Pd₃ZnVBa [Pmc2₁] by ML-DFT-r2SCAN → Drude plasma energy ħΩ_p 2.0 eV
Pd₃Cu₁₀Ga₆Zn₉Ba₂ [P3m1] by ML-DFT-r2SCAN → Drude plasma energy ħΩ_p 4.6 eV
Mg₂₉Mo₂₁As₇P₂Pd₁₁ [R-3m] by ML-DFT-r2SCAN → Drude plasma energy ħΩ_p 2.3 eV
BaLa5Sb6 [C2/m] by ML-r2SCAN+rVV10 → Drude plasma energy ħΩ_p 2.3 eV
CuRuY₂ [P4/mmm] by ML-DFT-r2SCAN → Drude plasma energy ħΩ_p 5.0 eV
Pt₃Pd₂Sr [P-6m2] by ML-DFT-r2SCAN → Drude plasma energy ħΩ_p 4.7 eV
Ga₃PdBiY [Cmcm] by ML-r2SCAN+rVV10 → Drude plasma energy ħΩ_p 4.1 eV
PdAgCu₁₂ZnY [C2/m] by ML-DFT-r2SCAN → Drude plasma energy ħΩ_p 5.0 eV